Estimated by a model fitted to DFT

compound; system; theory; result
α-GaN; defect pair of the nitrogen self-interstitial and calcium at the gallium position; ML-DFT-HSE06; binding energy (isolated defects minus complex) for EF at midgap 0.91 eV
monoclinic HfO2; defect pair of rhenium at the hafnium position and niobium at the hafnium position; surrogate DFT-HSE06; binding energy (isolated defects minus complex) for (Nb_{Hf}–Re_{Hf})^• formed from Nb_{Hf}^• + Re_{Hf}^× 0.11 eV